# ML estimates (not calculations)

Calculations on the (110) surface of GaH32C19N7 in Pnma with ML-DFT (r2SCAN) yield an E_surf of 0.05 J/m². Calculations on La7Ti8GeAs8 in P63/mmc with ML-DFT (r2SCAN) yield an elastic shear modulus of 51 GPa. Calculations on As0.73Si0.27 glass with ML-DFT (r2SCAN) (remark: a learned potential made the glass) yield a DC dielectric constant of 12.1. With ML-r2SCAN+rVV10, we obtain for the (20-21) surface of TaSe in P63/mmc a WF of 4.00 eV. Calculations on Ba2Te2Cu4P5 in P3 with ML-DFT (r2SCAN) yield an incompressibility of 59 GPa. Calculations on a substitutional Si impurity at the As site (SiAs) in InAsTe3 in Cmc21 with ML-r2SCAN with HSE06 band edges (remark: further charges may be stable) yield a (1-/0) charge transition level above the VBM of 0.44 eV. With ML-DFT (r2SCAN), we obtain for La2Sn5 on InAlP2(110) an energy per unit interface area of 0.15 J/m². With ML-DFT (r2SCAN), we obtain for amorphous Ta61Hf39 oxide (remark: a learned potential made the glass) a DC dielectric constant of 18.3. With ML-DFT (r2SCAN), we obtain for Nb5Rh6Sn in Cmmm an estimated band gap E_g of 0.00 eV. With ML-DFT (r2SCAN), we obtain for Ti7SiC8 in Fm-3m a direction-averaged coefficient of linear thermal expansion (CLTE) at 300 K of 6.7 10⁻⁶/K. With ML-DFT (r2SCAN), we obtain for the (10-12) surface of ScTa2C3 in P-3m1 a WF of 3.68 eV. With ML-DFT (r2SCAN), we obtain for Dy6Hf3Al7Mo3 in Imma an incompressibility of 94 GPa. Calculations on the (-111) surface of La4As2O4S5 in P1 with ML-DFT (r2SCAN) yield an E_surf of 0.54 J/m². With ML-DD-RSH-CAM, we obtain for a native Al interstitial (Al_i) in BaAl2O4 in Pbca (remark: further charges may be stable) a (1-/0) charge transition level above the VBM of 7.29 eV. With ML-hybrid DFT (HSE06), we obtain for Pb3MoO6 in P21/c an ε_inf of 5.74. Calculations on cubic SrTe (100) on top of tetragonal Ir3Si (001) with ML-r2SCAN+rVV10 (remark: this method failed a lab check) yield an ideal work of separation (W_sep) of 1.83 J/m². Calculations on La4Co6Ni24Rh3 in P63mc with ML-DFT (r2SCAN) yield a formation energy of -0.13 eV per atom. With ML-DFT (r2SCAN), we obtain for Ho4Zr3O12 in P-1 a m_h* of 5.9 m_e. Calculations on Sb0.33B0.31Te0.23Se0.13 glass with ML-r2SCAN+rVV10 (remark: a learned potential made the glass) yield a mass density (ρ) of 5.15 g/cm^3. With ML-DFT (r2SCAN), we obtain for a dilute Mn impurity in Hf in P6/mmm a ΔH_sol (elemental solute reference) of 0.48 eV. With ML-r2SCAN with HSE06 band edges, we obtain for a native S interstitial (S_i) in ScCr2BiRh2S9 in P21/c (in the growth that favours it most) (remark: further charges may be stable) a defect formation energy at mid-gap of 1.97 eV. With ML-DFT (r2SCAN), we obtain for Co5RuGa6 in Cmmm an intraband plasma frequency of 3.87 eV. Calculations on KCrGeSeS3 in R-3 with ML-hybrid DFT (HSE06) yield an estimated band gap E_g of 2.41 eV. With ML-r2SCAN+rVV10 with HSE06 band edges, we obtain for the Au (100)/1L MoSSe (S side down) contact (remark: this method failed a lab check) an electron Schottky barrier of 0.51 eV. With ML-hybrid DFT (HSE06), we obtain for amorphous Se89Sc11 oxynitride with 19% N (remark: a learned potential made the glass) an estimated bandgap with tail states of 3.54 eV. Calculations on ScAu in contact with β-Ga2O3 (100) with ML-r2SCAN with HSE06 band edges (remark: this method failed a lab check) yield an electron Schottky barrier of 0.04 eV. With ML-DFT (r2SCAN), we obtain for a neutral Sn-site vacancy (VSn) in ZrSnTe4 in Cmc21 (Sn-rich) an E_form of 1.45 eV. With ML-DFT (r2SCAN), we obtain for the (001) surface of Ga2HfO5 in Cmcm an ionization energy of 6.88 eV. Calculations on Si0.76Al0.2Ti0.04O1.9 glass with an ML model of a learned potential yield a mass density (ρ) of 2.26 g/cm^3. With ML-r2SCAN+rVV10 with HSE06 band edges, we obtain for a film of hexagonal Nb3S4 (11-20) on rock-salt LiI (100) (remark: this method failed a lab check) an electron Schottky barrier of 3.08 eV. Calculations on the (001) surface of Ti4Ga2AlGe5 in I-4m2 with ML-DFT-PBEsol yield an E_surf of 1.46 J/m². With ML-DFT (r2SCAN), we obtain for LiTlBiCl5 in R3m an ε_s of 14.5.